According to ML-r2SCAN+rVV10, bilayer NiThBr6 (remark: this method failed a lab check) has a W$_{sep}$ of 0.228 J m⁻².